Values estimated by a neural network for real and hypothetical materials (not calculations):

We ran ML-r2SCAN+rVV10 on the Ta₅B₆(010)/hexagonal Si₃N₄(101̄0) interface (remark: this method failed a lab check) and found that its separation work is 3.12 J m-2.

We ran ML-r2SCAN+rVV10 on a-SiTeS (atomic ratio Si:Te:S = 47:39:14) (remark: a learned potential made the glass) and found that its formation energy is -0.05 eV per atom.

When GaIn₂AuBa (space group I4mm, tetragonal) is calculated with ML-r2SCAN, the plasma frequency is 5.25 eV.

When interstitial indium (Inᵢ) in InYO₃ (space group Ibca, orthorhombic) is calculated with ML-DD-RSH-CAM (remark: further charges may be stable), the (+/0) defect level above the top of the valence band is 4.83 eV.

We ran ML-r2SCAN on Mo solute in Ru at 400 K and found that its segregation free energy at grain boundaries (ΔF_seg) is -0.16 eV.

We ran ML-r2SCAN+rVV10 on amorphous Si59Fe41 oxynitride with 7% N (remark: a learned potential made the glass) and found that its formation energy is -2.53 eV per atom.

When C10H14Fe2Cl2N4Se2 (space group P21/c) is calculated with ML-r2SCAN+rVV10, the rigidity modulus is 7.2 GPa.

We ran ML-r2SCAN+U on Sr2CrSbO6 (space group C2/m) and found that its E_form is -2.66 eV per atom.

When Cu₂PbSb₂Te₄ (space group I4̄m2, tetragonal) is calculated with ML-r2SCAN+rVV10, the E_form is -0.10 eV per atom.

We ran ML-r2SCAN with HSE06 band edges on the YAg/Cd₂SeTe(110) interface (remark: this method failed a lab check) and found that its ΦBn is -0.34 eV.

We ran an ML model of a dielectric-dependent hybrid + SOC on the junction between β-LuGaO₃ and β-Al₁.₂₅Ga₀.₇₅O₃ on a (010) β-Ga₂O₃ substrate (remark: this method failed a lab check) and found that its VBO (β-LuGaO₃ − β-Al₁.₂₅Ga₀.₇₅O₃) is 0.34 eV.

When Li₂GeTeS₂(100) surface (space group Cmc2₁, orthorhombic) is calculated with ML-r2SCAN+rVV10, the E_vac − E_VBM is 5.76 eV.